Output of a DFT surrogate for real and hypothetical materials (not simulated directly).

Within ML-r2SCAN meta-GGA, titanium zinc germanide (Ti<sub>6</sub>Zn<sub>5</sub>Ge) in Cmmm, no. 65 is found to have an imaginary part of the interband dielectric function at 0.5 eV of 43.9.

zirconium gallium nickel boride (ZrGaNi<sub>6</sub>B<sub>3</sub>) in P2/m, no. 10 was studied in ML-r2SCAN meta-GGA, where its imaginary part of the interband dielectric function at 0.5 eV equals 80.

Within ML-r2SCAN meta-GGA, HfPdCu intermetallic in Pnma, no. 62 is found to have an imaginary part of the interband dielectric function at 0.5 eV of 35.5.

potassium cadmium fluoride (K<sub>3</sub>Cd<sub>4</sub>F<sub>12</sub>) in Im-3, no. 204 was studied in ML-r2SCAN meta-GGA, where its imaginary part of the interband dielectric function at 0.5 eV equals 0.80.

Within ML-r2SCAN meta-GGA, lanthanum aluminum germanide (LaAl<sub>6</sub>Ge<sub>2</sub>) in P4/mmm, no. 123 is found to have an imaginary part of the interband dielectric function at 0.5 eV of 125.

RhGa2Ge in P63/mmc was studied in ML-r2SCAN meta-GGA, where its imaginary part of the interband dielectric function at 0.5 eV equals 32.5.

Within ML-r2SCAN meta-GGA, TaIr2Ag3 in P4/mmm is found to have an imaginary part of the interband dielectric function at 0.5 eV of 60.

Within ML-r2SCAN meta-GGA, hafnium nitride (Hf<sub>8</sub>N) in I4/mmm, no. 139 is found to have an imaginary part of the interband dielectric function at 0.5 eV of 62.

Within ML-r2SCAN meta-GGA, BaSrSc<sub>6</sub>CO in Fm-3m, no. 225 is found to have an imaginary part of the interband dielectric function at 0.5 eV of 43.3.

Within ML-r2SCAN meta-GGA, Ba2Se3CuAs4 in P-4m2 is found to have an imaginary part of the interband dielectric function at 0.5 eV of 20.4.

Within ML-r2SCAN meta-GGA, HfZrNi<sub>2</sub>Cu<sub>2</sub>Al<sub>2</sub> in P-4m2, no. 115 is found to have an imaginary part of the interband dielectric function at 0.5 eV of 27.9.

Within ML-r2SCAN meta-GGA, Sr<sub>2</sub>BeSn<sub>2</sub> intermetallic in C2/m, no. 12 is found to have an imaginary part of the interband dielectric function at 0.5 eV of 9.3.

Within ML-r2SCAN meta-GGA, CaLaCo<sub>2</sub> intermetallic in Amm2, no. 38 is found to have an imaginary part of the interband dielectric function at 0.5 eV of 32.8.

Y<sub>4</sub>GePSe<sub>2</sub> in P2/m, no. 10 was studied in ML-r²SCAN+rVV10, where its imaginary part of the interband dielectric function at 0.5 eV equals 1.10.

Within ML-r2SCAN meta-GGA, La<sub>3</sub>Ru intermetallic in Pmmn, no. 59 is found to have an imaginary part of the interband dielectric function at 0.5 eV of 76.

Within ML-r2SCAN meta-GGA, O<sub>2</sub>InGa in P4/mmm, no. 123 is found to have an imaginary part of the interband dielectric function at 0.5 eV of 4.54.